Estimated by a model fitted to DFT

diamond cubic Si, Li_i-Na_i pair
functional: ML-estimated HSE06
remark: shallow levels aren't counted
ε(+2/0) − E_V: 0.98 eV

alpha-quartz SiO2 (P3221), P-on-O substitution next to the H_i defect
functional: ML-predicted HSE06
remark: shallow levels aren't counted
ε(+3/+2) − E_V: 0.18 eV